Machine-learning estimates, not calculations

Q: What does ML-r²SCAN+rVV10 give for Im-3m Li(100) deposited on R-3m Ca2PI(10-14) (remark: this method failed a lab check: work of separation)?
A: The work of separation W_sep is 0.58 J m-2.

Task: estimate the ML-r²SCAN+rVV10 result for P-3m1 Ta2C(0001) deposited on Pmn21 Cu2MgSiSe4(110) (remark: this method failed a lab check: work of separation).
Answer: work of separation W_sep 2.32 J m-2

Q: What does ML-r²SCAN+rVV10 give for R-3m LiPb(01-12) deposited on P3221 SiO2(10-11) (remark: this method failed a lab check: work of separation)?
A: The work of separation W_sep is 1.91 J m-2.

Q: What does ML-r²SCAN+rVV10 give for Fm-3m Ag(111) deposited on F-43m ZnSe(110) (remark: this method failed a lab check: work of separation)?
A: The work of separation W_sep is 0.75 J m-2.

Task: estimate the ML-r²SCAN+rVV10 result for P6/mmm SrPd5(10-10) on Cmc21 WP2(010).
Answer: work of separation W_sep 2.94 J m-2

Q: What does ML-r²SCAN+rVV10 give for Cmcm TiSi2(010) on Fddd TiGe2(111)?
A: The work of separation W_sep is 2.64 J m-2.

Task: estimate the ML-r²SCAN+rVV10 result for Pbam Ti9Se2(010) on R3m Ga3PO7(11-20) (remark: this method failed a lab check: work of separation).
Answer: work of separation W_sep 2.72 J m-2

Task: estimate the ML-r²SCAN+rVV10 result for Ba(110) on V-terminated A15-structured V3Si(111) (remark: this method has passed no lab check, and failed one on pairs that react).
Answer: work of separation W_sep 1.75 J m-2